Estimated by a model fitted to DFT

the V-terminated V3Si(111)/Cr(110) interface was studied in ML-predicted r2SCAN+rVV10 (remark: this method has passed no lab check, and failed one on pairs that react), where its reversible work per unit area to separate the interface into two free surfaces equals 4.14 J/m2.
ScS(100) (Fm-3m) on a TaSb2(10-1) (C2/m) substrate was studied in ML-predicted r2SCAN+rVV10, where its work per unit area to separate the interface into two free surfaces equals 1.1 J/m2.
Within ML-predicted r2SCAN+rVV10, Mo3Te4(10-11) (R-3) on a Pb(100) (Fm-3m) substrate is found to have a work per unit area to separate the interface into two free surfaces of 0.7 J/m2.
Sc2Se3(001) (Fddd) on a Cu2GeSe3(010) (Cc) substrate was studied in ML-predicted r2SCAN+rVV10, where its work per unit area to separate the interface into two free surfaces equals 1 J/m2.
Pm-3m LaCd(110) on Im-3m Ta(100) was studied in ML-predicted r2SCAN+rVV10, where its work per unit area to separate the interface into two free surfaces equals 2.76 J/m2.
Within ML-predicted r2SCAN+rVV10, Ta(111) (Im-3m) on an AgCuS(001) (Cmcm) substrate (remark: this method failed a lab check: work of separation) is found to have a work per unit area to separate the interface into two free surfaces of 3.81 J/m2.
P4/nmm Ta2Se(001) on R-3m PtCoO2(01-12) was studied in ML-predicted r2SCAN+rVV10, where its work per unit area to separate the interface into two free surfaces equals 0.68 J/m2.
Within ML-predicted r2SCAN+rVV10, I4/m Ta4N5(001) on Fm-3m Rh(111) is found to have a work per unit area to separate the interface into two free surfaces of 3.77 J/m2.
Sr(10-11) (P63/mmc) on a CrB(010) (Cmcm) substrate was studied in ML-predicted r2SCAN+rVV10, where its work per unit area to separate the interface into two free surfaces equals 2.14 J/m2.
Os(0001) (P63/mmc) on a RuAl2(001) (Fddd) substrate was studied in ML-predicted r2SCAN+rVV10 (remark: this method failed a lab check: work of separation), where its work per unit area to separate the interface into two free surfaces equals 4.92 J/m2.
Within ML-predicted r2SCAN+rVV10, TcP3(100) (Pnma) on a K3OI(110) (Pm-3m) substrate is found to have a work per unit area to separate the interface into two free surfaces of 0.46 J/m2.
Within ML-predicted r2SCAN+rVV10, TiAl(101) (P4/mmm) on a Ni2B(101) (I4/mcm) substrate is found to have a work per unit area to separate the interface into two free surfaces of 4.51 J/m2.
Within ML-predicted r2SCAN+rVV10, Zr2Si(001) (I4/mcm) on an InGaSb2(100) (P-4m2) [zincblende (110)] substrate (remark: this method failed a lab check: work of separation) is found to have a work per unit area to separate the interface into two free surfaces of 2.34 J/m2.
Within ML-predicted r2SCAN+rVV10, CaAg(010) (Cmcm) on a Mg2Sn(111) (Fm-3m) substrate (remark: this method failed a lab check: work of separation) is found to have a work per unit area to separate the interface into two free surfaces of 1.1 J/m2.
Within ML-predicted r2SCAN+rVV10, ThTe(111) (Pm-3m) on a MoO2(100) (P21/c) substrate is found to have a work per unit area to separate the interface into two free surfaces of 2.78 J/m2.
Within ML-predicted r2SCAN+rVV10, LiPb(10-11) (R-3m) on an In(001) (I4/mmm) substrate is found to have a work per unit area to separate the interface into two free surfaces of 0.97 J/m2.